Surrogate-model predictions for materials that may not exist (not simulated directly).

ML-r2SCAN run on SnVSe2 (P-6m2) finished: absorption of a small sphere in water (700 to 1350 nm) = 6.47 μm²/μm³